According to ML-r²SCAN, La3Y2Zr14Zn7Ge14 (C2/m) has a formation energy from the elements of -0.79 eV/atom.

At the ML-r²SCAN level, a (013)-oriented YHf6Mg5Mn18Mo4 surface (Amm2) shows a surface energy σ of 1.87 J m⁻².

According to ML-r2SCAN+rVV10 with HSE06 band edges, the rutile-structured TiO2(100)/Hf(0001) interface has an n-type SBH of 0.29 eV.

According to ML-r²SCAN, a (211)-oriented LiTiGa6 surface (P4/mmm) has a surface energy σ of 0.82 J m⁻².